Estimates, from a fitted model

ML-estimated bandgap [eV]
Mn0.95Co0.05O2 (I4/m): 1.28
GdBiS3: 1.06
ordered BBr0.25Cl0.75O: 6.52
Yb2Bi5O13: 2.01
Ba1.5516Sr0.1724H2.447Cl: 3.30
SrHgGeS4: 3.01
Li2Cr2GeSe6 (Cc): 1.08
Bi0.01Cd0.99O: 2.47